| formula | symmetry | theory | bulk modulus [GPa] |
|---|---|---|---|
| Ba4 Cu1 Mn4 O20 Rb1 Ta2 | Pm | ML-r2SCAN | 104 |
| Ge1 H2 O6 P2 Pb1 | C2/m | ML-r²SCAN+U | 49.0 |
| Rh-Nb compound Rh2Nb | P2/m | ML-r2SCAN | 250 |
| Cr6 Cu1 O17 Te4 Ti1 | C2/m | ML-r²SCAN+rVV10 | 72 |
| Mg-Pt-Pd compound Mg2PtPd | P4/mmm | ML-r2SCAN | 120 |
| Ba-Sr-Y-Ag compound Ba3SrY8Ag8 | C2/m | ML-r2SCAN | 34.9 |
| SiN (silicon mononitride) | P63/mmc | ML-r2SCAN | 87 |
| As1 Ca1 Ge1 Ni2 | I4mm | ML-r2SCAN | 99 |